Input parameters for Ba6Dy2Mn3P8 (barium dysprosium manganese phosphide): ML-estimated lattice thermal conductivity = 1.53 W/mK